According to ML-r2SCAN+rVV10, BiIn5P4 (P2_1) has a cohesive energy of 3.2 eV/atom. According to ML-r²SCAN, ScMgAgF6 (P4_2nm) has a mean longitudinal polar phonon of 51 meV. According to ML-r²SCAN, Sr2Ni4GePt3 (P-4m2) has a density of 10 g/cm³. According to ML-r²SCAN, SPt2InGa (I-4m2) has an interband ε2 (0.5 eV) of 30. At the ML-r2SCAN+U level, Ni3GaP4O16 (Pm) shows a universal anisotropy index of 0.4. At the ML-r²SCAN level, Pd6Mn2C (Fm-3m) shows an interband ε2 (3 eV) of 12. According to ML-r2SCAN+rVV10, La12CaAs3P18 (P4mm) has an elastic constant (C11) of 128 GPa. At the ML-r2SCAN shifted to the HSE06 gap level, Ag4Sc3PuS8 (R-3m) shows a refractive index at 589 nm (across c) of 2.9. At the ML-r²SCAN level, SrCuAgSi2 (Im-3) shows a states at the Fermi level of 0.30 per eV per atom. At the ML-r²SCAN level, Ca2CuHfTe5 (P2/m) shows a states at Fermi level with spin-orbit coupling of 0.28 per eV per atom. At the ML-r²SCAN level, La8Cu4Ni3Au (Pmm2) shows an interband ε2 (2 eV) of 17. At the ML-r²SCAN level, Ti2CuBe3 (P63/mmc) shows a mean sound speed of 5.3 km/s.